Machine-learning estimates, not calculations

formula; space group; system; functional; result
B1 magnesia; -; Se_{O}–C_{O} center; ML-estimated HSE06; E_bind (neutral pair from neutral constituents, positive = bound) 0.99 eV
α-aluminium oxide; -; Beᵢ–B_{Al} center; ML-predicted HSE06; E_bind ((B_{Al}-Beᵢ)²⁺ formed from B_{Al}⁰ + Beᵢ²⁺, positive = bound) 1.11 eV
monoclinic hafnium dioxide; -; S_{O}–Na_{Hf} center; estimated HSE06; E_bind (n-type limit, E_F = E_c, positive = bound) 0.67 eV
diamond cubic Si; Fd-3m; Te on Si's site next to interstitial Be; estimated HSE06; E_bind ((Te_{Si}-Beᵢ)⁺ formed from Te_{Si}⁺ + Beᵢ⁰, positive = bound) 0.73 eV
zincblende Si₀.₅Ge₀.₅; -; Sn_{Si}–S_{Si} center, an ordered alloy; surrogate HSE06; E_bind ((S_{Si}-Sn_{Si})⁺ formed from S_{Si}⁺ + Sn_{Si}⁰, positive = bound) 0.08 eV
monoclinic ZrO2; P21/c; Ba on Zr's site next to Mg on Zr's site; ML-estimated HSE06; E_bind ((Ba_{Zr}-Mg_{Zr})⁰ formed from Ba_{Zr}⁰ + Mg_{Zr}⁰, positive = bound) 1.62 eV
wurtzite gallium(III) nitride; P6₃mc; complex formed by vanadium in an interstitial position and H in an interstitial position; ML-HSE06; E_bind (p-type limit, E_F = E_v, positive = bound) -1.05 eV
h-boron nitride; P6₃/mmc; I_{N}–F_{N} center; ML-HSE06; E_bind ((F_{N}-I_{N})⁴⁺ formed from F_{N}²⁺ + I_{N}²⁺, positive = bound) -2.13 eV